Predictions of a model fitted to DFT (not simulated directly).

compound & symmetry & theory & predicted direct gap E$_{g}$^dir [eV] \\
\hline
PbBiTl$_{2}$Br$_{6}$Cl$_{3}$ & No. 163 & ML-r2SCAN+rVV10 & 3.0 \\
Ca$_{3}$O$_{6}$Te & No. 36 & ML-HSE & 4.1 \\